Surrogate-model predictions

Formula	Method	Remark	Work of separation [J/m²]
ZrS (001) on top of cubic NbN (100)	ML-estimated r2SCAN+rVV10	-	1
MgI$_{2}$ (0001) on top of ZnF$_{2}$ (101)	ML-estimated r2SCAN+rVV10	-	0.26
Na (110) on top of Bi$_{2}$GeO$_{5}$ (100)	ML-estimated r2SCAN+rVV10	this method failed a lab check: work of separation	1.28
P6/mmm TaB2(10-11) on P42/mnm Ti2N(110)	ML-estimated r2SCAN+rVV10	-	3.72
rhombohedral Al$_{2}$O$_{3}$ (0001) on top of RbHoSe$_{2}$ (10$\bar{1}$4)	ML-estimated r2SCAN+rVV10	-	1.19
P4/mmm NbIr(101) on P212121 BeO2H2(101)	ML-estimated r2SCAN+rVV10	this method failed a lab check: work of separation	1.05
FePt (100) on top of VH$_{2}$ (111)	ML-estimated r2SCAN+rVV10	-	3.66
Na$_{2}$HgO$_{2}$ (110) on top of AlF$_{3}$ (10$\bar{1}$4)	ML-estimated r2SCAN+rVV10	-	0.77